Estimates for ideal, clean interfaces

{"compound": "Ti-terminated Ti₂GaC(0001) (211 MAX type)/Zn(0001) interface", "method": "surrogate r2SCAN+rVV10", "remark": "this method has passed no lab check, and failed one on pairs that react", "work of separation [J/m²]": 3.52}